Estimated by a model fitted to DFT

According to estimated r²SCAN+rVV10, ZrGe(010) (Pnma) on top of Nb2AlC(0001) (P63/mmc) has an ideal work of separation of 3.76 J/m^2. According to estimated r²SCAN+rVV10, V2Se9(110) (C2/c) on top of TlBr(110) (Pm-3m) has an ideal work of separation of 0.24 J/m^2.